Values estimated by a neural network for materials that may not exist (not simulated directly).

Crystal & Space group & Functional & Result \\
\hline
orthorhombic Na$_2$CdSiSe$_4$ & Pmn2$_1$, #31 & ML-r2SCAN+rVV10 & shear modulus 9 GPa \\
Ce4Er2Al14Zn7 & C2 & ML-DFT-r2SCAN & bulk elastic modulus 79 GPa \\